Surrogate-model predictions

W migration by the vacancy mechanism in SiC in P63mc (4H, on C's site, paired with a vacancy of C, charge -2) was studied in surrogate r2SCAN, where its migration energy equals 4.05 eV.

Sc on Ge's site next to interstitial C in rutile GeO2 was studied in ML-estimated HSE06 (remark: shallow levels aren't counted), where its transition level for 0/-1 relative to the VBM equals 3.33 eV.

Within ML-estimated HSE06, sodium on the hafnium site next to phosphorus replacing a hafnium atom in baddeleyite-type HfO2 is found to have a pair binding energy at total charge +2 of 0.93 eV.

Within ML-estimated HSE06, vanadium at an interstitial site next to a missing O atom in cubic In<sub>2</sub>O<sub>3</sub> is found to have a pairing energy for Fermi energy at the conduction band edge (positive means attraction) of 0.7 eV.

Within ML-r2SCAN, the +1 state of vacancy-mediated As_Si (V_Si partner) in Si in Fd-3m (diamond-cubic) is found to have a migration barrier of 1.18 eV.

Within surrogate HSE06, the first-neighbour pair formed by C substituting for Al and the Sn-on-Al substitution in α-Al2O3 is found to have a binding energy (positive if they attract) (C_Al(-3) + Sn_Al(-1) → C_Al–Sn_Al(-4)) of 1.8 eV.

Within surrogate HSE06, the first-neighbour pair formed by the Li-on-Al substitution and Si occupying one N site in wurtzite AlN is found to have a fixed-charge binding energy for Li_Al(-2) + Si_N(-1) → Li_Al–Si_N(-3) of -0.98 eV.

Within estimated HSE06, a nearest-neighbor pair of a lithium interstitial and interstitial hydrogen in hexagonal La2O3 is found to have an energy gain upon H_i(+1) + Li_i(+1) → H_i–Li_i(+2) of 0.05 eV.

Within ML-HSE06, a complex of Be replacing a Ga atom and Hf replacing a Ga atom in ZB GaAs is found to have an equilibrium binding energy at the valence band's top of 0.32 eV.

Within surrogate HSE06, one W atom in place of a host Hf atom with In substituting for Zr as its nearest neighbour in HfZrO4 in Pc (an ordered alloy) (remark: shallow levels aren't counted) is found to have a CBM-referenced depth of ε(0/-1) of 1.92 eV.

Within ML-estimated HSE06, P on O's site next to Y on Zr's site in monoclinic ZrO2 in P21/c is found to have a stabilization energy of the pair in P_O(+1) + Y_Zr(-1) → P_O–Y_Zr(0) of 0.4 eV.

Within ML-estimated HSE06, a nearest-neighbor pair of a Ni atom occupying a Ga site and Hf substituting for Ga in wurtzite GaN is found to have a binding energy (positive if they attract) (Hf_Ga(+1) + Ni_Ga(0) → Hf_Ga–Ni_Ga(+1)) of 0.03 eV.